Rough figures, taken from calculations and perturbed at random

monoclinic ZrO2 in P21/c, Sc occupying one Zr site in the first coordination shell of an extra F atom between lattice sites; approximate HSE06 (remark: Sc_Zr–F_i can rearrange into a lower defect; F_i can rearrange into a lower defect); complex binding energy for total charge -2: -0.18 eV
SiGe, ordered as zinc blende (the real alloy is random), vacancy on the Si sublattice directly beside Sb occupying one Si site; approximate HSE06 (remark: Sb_Si–v_Si(-1) can rearrange into a lower defect; Sb_Si–v_Si can rearrange into a lower defect); energy lowering upon pairing, Sb_Si(+1) + v_Si(-2) → Sb_Si–v_Si(-1): 0.92 eV
3C-SiC in F-43m, B on Si's site next to B on Si's site; approximate HSE06; pair binding energy for a Fermi level at mid-gap: -0.42 eV
cubic Y2O3 in Ia-3, Hf on the Y site beside Hf on the Y site; approximate HSE06; binding energy (positive if they attract) (Fermi level at the conduction band's bottom): 0.18 eV
rhombohedral LaAlO3 in R-3c, calcium substituting for lanthanum next to nitrogen on the oxygen site; approximate HSE06; binding energy (attraction positive) for Ca_La(-1) + N_O(0) → Ca_La–N_O(-1): -0.22 eV
o-HfO2 in Pca21, La on Hf's site next to N on O's site; approximate HSE06; binding energy (positive if they attract) (Fermi level at mid-gap): -0.46 eV
bixbyite In2O3, Hf_In-Sn_In pair; approximate HSE06; fixed-charge binding energy (q = +2): -0.38 eV
α-Al2O3, first-neighbour pair formed by one Ca atom in place of a host Al atom and the H_i defect; approximate HSE06; binding energy (Fermi level at mid-gap): 0.52 eV
HfSiO4 in I41/amd, nearest-neighbour configuration of substitutional P on the Si site and substitutional Y on the Hf site; approximate HSE06 (remark: some electrons of P_Si–Y_Hf(-4) may be the host's own; P_Si–Y_Hf(-4) may not be converged; some electrons of P_Si(-3) may be the host's own); pair binding energy at total charge -4: -0.73 eV
2H-AlN, beryllium replacing an aluminum atom next to scandium in place of one aluminum atom; approximate HSE06; energy released by the reaction Be_Al(-1) + Sc_Al(0) → Be_Al–Sc_Al(-1): 0.36 eV
wurtzite GaN, Cd in place of one Ga atom next to an O_N substitution; approximate HSE06; charge-neutral pair binding energy: 3.83 eV
β-Ga2O3 in C2/m, nearest-neighbour configuration of substitutional Mg on the Ga site and a vacancy on the Ga sublattice; approximate HSE06 (remark: Mg_Ga–v_Ga(-4) may not be converged; Mg_Ga–v_Ga can rearrange into a lower defect; v_Ga can rearrange into a lower defect); energy lowering upon pairing, Mg_Ga(-1) + v_Ga(-3) → Mg_Ga–v_Ga(-4): -1.08 eV
2H-WSe2, Cl_Se-H_i complex; approximate HSE06; binding energy for E_F pinned at the conduction band's bottom: 1.06 eV
HfZrO4 in Pc, Si_Hf-Ta_Hf pair, an ordered alloy; approximate HSE06; energy gain upon Si_Hf(0) + Ta_Hf(+1) → Si_Hf–Ta_Hf(+1): 0.3 eV
diamond-cubic Ge, nearest-neighbor pair of substitutional P on the Ge sublattice and a N atom occupying a Ge site; approximate HSE06; binding energy (attraction positive) for N_Ge(-1) + P_Ge(+1) → N_Ge–P_Ge(0): 1.13 eV
A-La2O3, Y_La-O_i complex; approximate HSE06; binding energy (positive if they attract) (Y_La(0) + O_i(0) → Y_La–O_i(0)): 0.08 eV